Predictions of a model fitted to DFT for possibly hypothetical materials (not calculations)

Calculations on vanadium aluminum carbide/AlGaAs₂ (110) with ML-r²SCAN yield an interface energy of 1.00 J/m².